A fitted model's guesses for possibly hypothetical materials

Q: What does ML-r²SCAN give for ZrTi2C in R3m?
A: The bulk resistivity at room temperature is 40 μΩ cm.

Q: What does ML-r²SCAN give for C3WZr3 in Cmcm, no. 63?
A: The bulk resistivity at room temperature is 34 μΩ cm.

Q: What does ML-r²SCAN give for Bi6Ca2Rh3 in P-1, no. 2?
A: The bulk resistivity at room temperature is 127 μΩ cm.

Q: What does ML-r²SCAN give for Be2Pt2Si in P3m1, no. 156?
A: The bulk resistivity at room temperature is 15 μΩ cm.

Q: What does ML-r²SCAN give for CoSbZr4 in P4/mcc, no. 124?
A: The bulk resistivity at room temperature is 107 μΩ cm.

Task: estimate the ML-GGA-PBEsol result for AuMoNb2 in P4/mmm, no. 123.
Answer: bulk resistivity at room temperature 28 μΩ cm

Q: What does ML-GGA-PBEsol give for La3MgSi2 in P63/mmc, no. 194?
A: The bulk resistivity at room temperature is 137 μΩ cm.

Q: What does ML-r²SCAN give for Ga3Pt12Sb in P4/mmm, no. 123?
A: The bulk resistivity at room temperature is 49 μΩ cm.

Task: estimate the ML-PBEsol+SOC result for Te2Y in P4/nmm, no. 129.
Answer: bulk resistivity at room temperature 27 μΩ cm

Q: What does ML-PBEsol+SOC give for Hf6Ni2Rh6Zn3 in R-3m, no. 166?
A: The bulk resistivity at room temperature is 49 μΩ cm.

Task: estimate the ML-r²SCAN result for Ta5Sb6S4 in I-43m.
Answer: bulk resistivity at room temperature 163 μΩ cm

Task: estimate the ML-GGA-PBEsol result for FeO2 (iron dioxide) in Fm-3m, no. 225.
Answer: bulk resistivity at room temperature 41 μΩ cm

Task: estimate the ML-r²SCAN result for B2ErIr3 in P6/mmm, no. 191.
Answer: bulk resistivity at room temperature 49 μΩ cm

Q: What does ML-r²SCAN give for B8Sc3SnTi2 in P-6m2, no. 187?
A: The bulk resistivity at room temperature is 13 μΩ cm.

Task: estimate the ML-r²SCAN result for C2GaLa4 in Cmcm, no. 63.
Answer: bulk resistivity at room temperature 224 μΩ cm

Q: What does ML-r²SCAN give for YW7 in Pbam?
A: The bulk resistivity at room temperature is 17 μΩ cm.

Task: estimate the ML-GGA-PBEsol result for Y4Ga4RuPt3 in C2.
Answer: bulk resistivity at room temperature 74 μΩ cm

Q: What does ML-r²SCAN give for AlAu6Mg2Zn in P-1, no. 2?
A: The bulk resistivity at room temperature is 11 μΩ cm.

Q: What does ML-r²SCAN give for DyRu2CSi in Cmcm?
A: The bulk resistivity at room temperature is 38 μΩ cm.

Q: What does ML-PBEsol+SOC give for Al2Ba6N in Fm-3m, no. 225?
A: The bulk resistivity at room temperature is 142 μΩ cm.

Task: estimate the ML-r²SCAN result for P2Pd3RuTi2 in Pm, no. 6.
Answer: bulk resistivity at room temperature 98 μΩ cm

Q: What does ML-PBEsol+SOC give for FeNi5Sb in P4/mmm?
A: The bulk resistivity at room temperature is 27 μΩ cm.

Task: estimate the ML-r²SCAN result for CoFe4Ir in C2/m, no. 12.
Answer: bulk resistivity at room temperature 7 μΩ cm

Q: What does ML-GGA-PBEsol give for FePrPt in P4/nmm, no. 129?
A: The bulk resistivity at room temperature is 49 μΩ cm.

Q: What does ML-r²SCAN give for IrZn2Sb in Pmn21?
A: The bulk resistivity at room temperature is 44 μΩ cm.

Q: What does ML-r²SCAN give for Ge6Hf3Rh10Ru12Sn6 in P42/mnm, no. 136?
A: The bulk resistivity at room temperature is 29 μΩ cm.

Task: estimate the ML-GGA-PBEsol result for MgZn2-type ErRe2.
Answer: bulk resistivity at room temperature 51 μΩ cm

Task: estimate the ML-r²SCAN result for GaPt4Y in Cmcm, no. 63.
Answer: bulk resistivity at room temperature 26 μΩ cm

Q: What does ML-r²SCAN give for Ag2AuPd in F-43m, no. 216?
A: The bulk resistivity at room temperature is 2.7 μΩ cm.

Q: What does ML-r²SCAN give for PtTe2Ti6 in P-62m, no. 189?
A: The bulk resistivity at room temperature is 76 μΩ cm.

Task: estimate the ML-r²SCAN result for CuGa3GeIr4Zn6 in P63/mmc, no. 194.
Answer: bulk resistivity at room temperature 27 μΩ cm

Task: estimate the ML-GGA-PBEsol result for Co4Ti3 in I4/mmm, no. 139.
Answer: bulk resistivity at room temperature 30 μΩ cm